ML-DFT-r2SCAN predicts that AgAuSeS$_3$ in P2$_1$/m (temperature: 300 K) has a lattice thermal conductivity of 2.30 W/(m K).